# Values estimated by a neural network for possibly hypothetical materials (not simulated directly)

Cc Cu2SiS3(010) on Fm-3m TiC(100); ML-r2SCAN+rVV10 (remark: this method failed a lab check); separation work 1.17 J m-2